These calculated values have been blurred a little, so none is exact.

For an interfacial Bi_Ge or Bi_Si defect in the Si0.75Ge0.25/Si(110) heterostructure (impurity sheet density 0.6×10¹⁴ cm⁻²) (remark: the alloy is an ordered stand-in), we find the approximate r2SCAN meta-GGA segregation energy (from the interior of Si) to be -0.1 eV.
We consider the Si/Si0.75Ge0.25(001) heterostructure with Bi replacing an interfacial Ge or Si atom (impurity sheet density 0.83×10¹⁴ cm⁻²) (remark: the alloy is an ordered stand-in), for which the approximate r2SCAN meta-GGA segregation energy (from the interior of Si) is 0.0 eV.
Q: What is the approximate r2SCAN meta-GGA segregation energy (from the interior of GaN) for the Al0.25Ga0.75N/GaN(0001) heterojunction with an interfacial P_N defect (impurity sheet density 2.85×10¹⁴ cm⁻²)? A: 0.04 eV.
If approximate r2SCAN meta-GGA is used for the Na interstitial at the interface between Ge and the Si(111) substrate (impurity sheet density 1.95×10¹⁴ cm⁻²), the resulting segregation energy (from the interior of Si) is about -0.16 eV.
For Ge in place of Al or Ga at the interface of AlAs on GaAs(001) (1.56×10¹⁴ per cm²), approximate r2SCAN meta-GGA gives the segregation energy (from the interior of GaAs) as about -0.02 eV.
Estimated segregation energy (from the interior of Si) for interstitial Cu at the Si0.5Ge0.5/Si(111) interface (impurity sheet density 1.95×10¹⁴ cm⁻²) (remark: another sort of site lies lower; the alloy is an ordered stand-in) (approximate HSE06 hybrid DFT): 0.00 eV.
For S in place of Ge or Si at the interface of Si0.5Ge0.5 on Ge(001) (0.78×10¹⁴ per cm²) (remark: the alloy is an ordered stand-in), the segregation energy (from the interior of Si0.5Ge0.5) at the approximate r2SCAN meta-GGA level of theory is 0.1 eV.
[approximate HSE06 hybrid DFT] The segregation energy (from the interior of Si) for an interfacial Sn_Ge or Sn_Si defect in the Si0.5Ge0.5/Si(001) heterostructure (impurity sheet density 1.69×10¹⁴ cm⁻²) (remark: the alloy is an ordered stand-in) is about -0.02 eV.
Turning to the In0.5Al0.5P/In0.5Ga0.5P(001) heterojunction with an interfacial O_P defect (impurity sheet density 1.55×10¹⁴ cm⁻²), the approximate HSE06 hybrid DFT segregation energy (from the interior of In0.5Ga0.5P) amounts to about -0.93 eV.
Property: segregation energy (from the interior of InP); system: Fe substituting for Al or In at the In0.5Al0.5As/InP(001) interface (impurity sheet density 1.43×10¹⁴ cm⁻²); approximate HSE06 hybrid DFT value: about -0.1 eV.
Turning to an interfacial Pb_Ge or Pb_Si defect in the Si0.5Ge0.5/Si(001) heterostructure (impurity sheet density 1.69×10¹⁴ cm⁻²) (remark: the alloy is an ordered stand-in), the approximate r2SCAN meta-GGA segregation energy (from the interior of Si0.5Ge0.5) amounts to 0.02 eV.
For Al substituting for Ga or In at the In0.5Ga0.5As/InP(001) interface (impurity sheet density 1.43×10¹⁴ cm⁻²), approximate r2SCAN meta-GGA gives the segregation energy (from the interior of In0.5Ga0.5As) as -0.14 eV.
Using approximate r2SCAN meta-GGA, we find that the segregation energy (from the interior of Ge) for the Br interstitial at the interface between Ge and the Si(111) substrate (impurity sheet density 1.95×10¹⁴ cm⁻²) (remark: another sort of site lies lower) is -0.08 eV.
The approximate HSE06 hybrid DFT number for the segregation energy (from the interior of Si) of an interfacial C_Ge or C_Si defect in the Si0.5Ge0.5/Si(110) heterostructure (impurity sheet density 1.19×10¹⁴ cm⁻²) (remark: the alloy is an ordered stand-in) is about -0.06 eV.
The segregation energy (from the interior of Si) obtained with approximate HSE06 hybrid DFT for O as an interstitial at the interface of Si0.5Ge0.5 on Si(001) (1.69×10¹⁴ per cm²) (remark: the alloy is an ordered stand-in) is about -0.1 eV.
